README: all listed values are machine-learned estimates of what the stated method would give and should not be cited as calculations or measurements. Some random noise has been added.

With exchange and correlation described by ML-estimated HSE06, the E_bind (energy cost of separating the pair) for neutral pair from neutral constituents for a vacancy of Ce next to interstitial W in ceria (CeO2) (Fm-3m) is 8.2 eV.
Question: For P at a site normally held by Si at the interface of SiGe(100) with an overlayer of Ni3Ge (remark: an idealized interface), what is the interfacial dopant segregation energy in ML-estimated r2SCAN? Answer: about -1.2 eV.
Next is O on Ge's site next to interstitial S in diamond-cubic Ge (Fd-3m), where ML-estimated HSE06 puts the pair binding energy for neutral defects (isolated defects minus complex) at 2.39 eV.
Turning to P on Se's site next to interstitial S in zinc-blende ZnSe (F-43m), the ML-estimated HSE06 binding energy of the complex (neutral pair from neutral constituents, isolated defects minus complex) amounts to about 1.2 eV.
For the complex binding energy (> 0 is attractive) for neutral defects of a Zr(Ge)-Hf(i) pair in diamond-cubic Ge, ML-estimated HSE06 yields 2.01 eV.
Turning to the (Sb_{As} + Ta_{i}) complex in zinc-blende AlAs, the ML-estimated HSE06 binding energy (positive if they attract) (between neutral defects) amounts to 1.0 eV.
Density functional theory with ML-estimated r2SCAN+rVV10 puts the relaxed work of adhesion for the Ru(0001)/SrO(110) (rock salt type) boundary decorated with 8.0e14 atoms/cm² of Cl (remark: this method failed a lab check: a work of adhesion's change between two substrates) at 1.1 J/m2.
The ML-estimated r2SCAN+rVV10 functional places the interfacial work of separation for Cu(111) bonded to SrF2(110) (fluorite type) with 2.1 atoms/nm² of Si in between (remark: this method failed a lab check: a work of adhesion's change between two substrates) at 0.5 J/m2.
If ML-estimated r2SCAN+rVV10 is used for Co(0001) on Al-terminated Ti2AlC(0001) (211 MAX type) with 6.9e14 atoms/cm² of H trapped beneath the film (remark: this method has passed no lab check, and failed one on pairs that react), the resulting relaxed film-substrate work of separation is 3.1 J/m2.
With ML-estimated r2SCAN, the minimum segregation energy (interface minus semiconductor interior, at the most favourable site) for interstitial Pt placed at the HfSn (relaxed from COD 2310242)-on-SiGe(110) interface (remark: an idealized interface) is -3.04 eV.
The ML-estimated HSE06 functional places the interstitial-to-cluster binding energy for a single H interstitial added to a monovacancy with two Ga substituted in its first shell in germanium (remark: all defects neutral) at 2.1 eV.
If ML-estimated HSE06 is used for the first-neighbour pair formed by a single As atom replacing S and the Nb_Mo substitutional defect in monolayer MoS2, the resulting binding energy (neutral pair relative to its separate neutral parts, positive if bound) is 0.7 eV.
Density functional theory with ML-estimated HSE06 puts the binding energy (neutral defects, > 0 is attractive) for the antimony–hydrogen complex (Sb_S–Hᵢ) in 2H-WS₂ at about 1.17 eV.
